Estimates, from a fitted model

Columns: ML-estimated band gap [eV]; ML-estimated Young's modulus [GPa]; ML-estimated melting point [kelvins]
SeBr2O is 3.4 14 284
Gd2EuSr3P5S19 is 2.8 46 1253
Dy2Eu3Cs3Cl15 is 3.2 26 987
RuOI is 1.0 60 1146
I-4 Cu1.85Zn0.66Co0.066Cd0.374SnS4.1 is 1.4 72 1211
P6_3mc Li0.07Ca0.93Ge1.1Al0.9N3 is 4.0 200 1763
SnH5CI2.26Br0.74N2 is 1.8 14 528
Ba3Ti0.95V0.05S7 is 1.7 44 1372
Tb0.28Ba0.72Cu3Te3 is 0.70 54 1274
Cu3KSn2O6 is 2.1 90 1409
IrV2BaO8 is 1.2 80 1450
RbB3Sb2S10 is 2.5 28 776
BaSr2SO6 is 5.6 90 1818
KZn2As0.02B0.98Cl2O3 is 6.3 35 1032
Na4Si5O12 is 6.6 80 1200
La2S3O9 is 5.9 57 1073
Zn0.19Mn0.81Ga2Se4 is 2.5 55 1267
Ni2Sb0.7As0.3N3 is 1.4 220 1306
Sb1.84As0.16S3 is 1.7 37 773
R-3c NiF3 is 1.9 80 911
In1.9Al0.1S3 is 2.2 60 1246
Ia-3 Si0.99O0.01 is 0.42 140 1326
HoN0.9O0.1 is 2.0 290 2769
Ga0.9Sb1.1Se0.006 is 0.59 75 848